Calculated results with some random noise added

Within approximate r2SCAN, V_Al-mediated Zr_Al diffusion in wurtzite AlN (charge state -2) is found to have a migration barrier (in all three dimensions) of 2.49 eV.
Within approximate HSE06, V_O-mediated F_O diffusion in monoclinic HfO2 (charge state +3) (remark: The guest and the vacancy have formal charges of one sign, so they may repel, and be kept together only by the definition) is found to have a migration barrier (within the (1 0 0) plane) of 1.61 eV.
Be migration by the interstitial mechanism in SiC (P63mc) (4H, charge +2) was studied in approximate HSE06, where its migration barrier (within the (0 0 1) plane) equals 2.05 eV.
Within approximate HSE06, B migration by the interstitial mechanism in ZnS (F-43m) (zinc-blende, charge -1) is found to have a migration barrier (in all three dimensions) of 0.98 eV.
Tantalum hopping between interstitial positions in ordered zinc blende Si0.5Ge0.5 (charge state +1, unpaired electrons: 2) was studied in approximate r2SCAN, where its migration barrier (in all three dimensions) equals 2.42 eV.
Bromine hopping between interstitial positions in zircon-type HfSiO4 (charge state -1) was studied in approximate HSE06 (remark: In r2SCAN a form with the displaced host atom further from the guest, or the host further rearranged, lies up to 1.1 eV below the lowest compact form), where its migration barrier (along [0 0 1]) equals 0.27 eV.
Within approximate r2SCAN, V_Co-mediated Ru_Co diffusion in hcp Co is found to have a migration barrier (in all three dimensions) of 0.76 eV.
Within approximate HSE06, tin hopping between interstitial positions in orthorhombic YF3 (charge state 0) is found to have a migration barrier (along [0 1 0]) of 0.89 eV.
V_Si-mediated B_Si diffusion in C54 TiSi2 was studied in approximate r2SCAN, where its migration barrier (along [1 1 0]) equals 1.37 eV.
V_Ge-mediated As_Ge diffusion in diamond-cubic Ge (charge state -2, unpaired electrons: 1) was studied in approximate r2SCAN (remark: At the lowest form or the saddle a carrier is only weakly bound, and spreads over much of the supercell; The program warned of excitonic_instability at the lowest form or on the highest hop, so an electronic state may not be the lowest), where its migration barrier (in all three dimensions) equals 0.79 eV.
Boron hopping between interstitial positions in fcc Al was studied in approximate r2SCAN, where its migration barrier (in all three dimensions) equals 1.11 eV.
Within approximate r2SCAN, As migration by the interstitial mechanism in ZrSiO4 (I41/amd) (zircon-type, charge -1) is found to have a migration barrier (along [0 0 1]) of 1.34 eV.